Surrogate-model predictions for materials that may not exist

Ag₁₂GeRh₂O in No. 123
functional: ML-r2SCAN
dip reflectance: 49.5 %

Zn₂SrIn₃ in No. 65
functional: ML-r2SCAN
dip reflectance: 68.6 %

PdPuGe2 in Pnma
functional: ML-r2SCAN
dip reflectance: 45.4 %

ErSr₂ in No. 194
functional: ML-r2SCAN
dip reflectance: 49.6 %

CrNb₂Sb in No. 63
functional: ML-r2SCAN
dip reflectance: 50.1 %

CuPt₂Se₆ in No. 12
functional: ML-r2SCAN+rVV10
dip reflectance: 42.2 %

VCo₂Zn in No. 123
functional: ML-r2SCAN
dip reflectance: 54.1 %

Si₂PdAu in No. 119
functional: ML-r2SCAN
dip reflectance: 48.5 %

BaAgAl in No. 14
functional: ML-r2SCAN
dip reflectance: 45.6 %

Sc₄RhTi₂ in No. 166
functional: ML-r2SCAN
dip reflectance: 42.5 %

CuPtTa in No. 109
functional: ML-r2SCAN+rVV10
dip reflectance: 46.1 %

Si₃Ni₃Sn₄As₂ in No. 174
functional: ML-r2SCAN
dip reflectance: 55.8 %

HfSe₂Ni₃ in No. 123
functional: ML-r2SCAN
dip reflectance: 36.1 %

La₄CAs in No. 15
functional: ML-r2SCAN
dip reflectance: 36.1 %

Zr₂RhGa₄Sn₂ in No. 157
functional: ML-r2SCAN
dip reflectance: 50.1 %

SrCoNiSn in No. 216
functional: ML-r2SCAN
dip reflectance: 37.7 %

Ni₂Ge₂Ir₂Pt₃S in No. 12
functional: ML-r2SCAN
dip reflectance: 50.3 %

La₂V₂Pt₂CN in No. 8
functional: ML-r2SCAN
dip reflectance: 43.5 %

ScZrTaIr in No. 216
functional: ML-r2SCAN
dip reflectance: 47.9 %

Hf₄PdZn in No. 123
functional: ML-r2SCAN
dip reflectance: 49.7 %

Ba2Pd4CuGe3 in P-4m2
functional: ML-r2SCAN
dip reflectance: 35.3 %

Zr₂PtC in No. 194
functional: ML-r2SCAN
dip reflectance: 38.6 %

Sn₃Cu₂Zn₂P₄ in No. 15
functional: ML-r2SCAN
dip reflectance: 45.6 %

YSbGa₃ in No. 5
functional: ML-r2SCAN
dip reflectance: 59.1 %

V39Cr3Rh2O6 in P4/mmm
functional: ML-r2SCAN
dip reflectance: 55.3 %

Y₂Pd₂Ga in No. 71
functional: ML-r2SCAN
dip reflectance: 32.8 %

ScZr3C2Bi2 in P3m1
functional: ML-r2SCAN
dip reflectance: 40.1 %

Ba₃Tb₂In₉ in No. 71
functional: ML-r2SCAN
dip reflectance: 52.1 %

La₅Sb₄S in No. 87
functional: ML-r2SCAN
dip reflectance: 32.5 %

Sn8AsP3S4 in Pmn21
functional: ML-r2SCAN
dip reflectance: 47.0 %

Mg₄NiPb in No. 125
functional: ML-r2SCAN
dip reflectance: 63.6 %

DySi₃Rh₄ in No. 166
functional: ML-r2SCAN
dip reflectance: 44.0 %